Q: What does ML-hybrid DFT (HSE06) give for W incorporated on the Nb sublattice in Ca2LaNbO6 (space group Pc, #7) (remark: further charges may be stable)?
A: The (0/-) level relative to the valence band maximum is 4.47 eV.

Q: What does an ML model of a dielectric-dependent hybrid with spin–orbit coupling give for the interface of K0.5Na0.5Nb0.5Sb0.5O3 with NaNbO3 (substrate: BaZr0.25Ge0.75O3(001)) (remark: this method failed a lab check)?
A: The conduction band discontinuity ΔEc (positive if higher in NaNbO3) is -0.94 eV.